Properties predicted by machine learning for known or invented materials:

When Fe₃MnLa₂Ge₄ [P4̄m2, no. 115] is calculated with ML-DFT (r2SCAN), the min. plasma freq. is 1.20 eV. We ran ML-DFT (r2SCAN) on Ba2PdCu [R3m] and found that its min. plasma freq. is 3.05 eV.